None of the values below was calculated or measured; each is a machine-learned estimate of what the named method would yield. Some random noise has been added.

Going by ML-estimated r²SCAN, the interfacial dopant segregation energy for As substituting for Si where Sc (hcp) meets SiGe(110) (remark: an idealized interface) should be -1.7 eV.
For the binding energy Eb (positive = bound) for neutral defects for the Be-Li pair (BeSi–LiGe) in zinc-blende SiGe (an ordered alloy), the ML-estimated HSE value is about 1.6 eV.
Property: segregation energy; system: the S-on-Si substitution at the interface between LaH₂ (relaxed from COD 1538926) and Si(111) (remark: an idealized interface); ML-estimated r²SCAN value: -1.6 eV.
The ML-estimated r²SCAN+rVV10 value of the impurity-modified work of separation for the interface between W(110) and V-terminated V₃Si(001) containing 0.50 ML of N (remark: this method has passed no lab check, and failed one on pairs that react) is 4.1 J/m².
For a film of Co(0001) on rutile-type TiO₂(100) with Cl at 8.6 atoms per nm² at the interface (remark: not checked against measurements), ML-estimated r²SCAN gives the work of separation as 0.1 J/m².
For the NiAl(110)/MgF₂(110) interface with C at 12.6 atoms per nm² (remark: not checked against measurements), we find the ML-estimated r²SCAN impurity-modified work of separation to be 0.56 J/m².
In ML-estimated r²SCAN, the interfacial dopant segregation energy associated with substitutional Zn at the junction of NbCo₂Ga (relaxed from COD 1524143) and Si(001) (remark: an idealized interface) is -3.8 eV.
Evaluating the interfacial dopant segregation energy for the Sc interstitial at the interface between Zn (hcp) and Ge(001) (remark: an idealized interface) with ML-estimated r²SCAN gives -2.5 eV.
Applied to diamond cubic Si (Fd-3m) containing one Ag atom in an interstitial position attached to a vacancy decorated with three C on adjacent substitutional sites, ML-estimated HSE gives the attachment energy (one extra neutral interstitial joining a neutral cluster, positive if bound) as 4.2 eV.
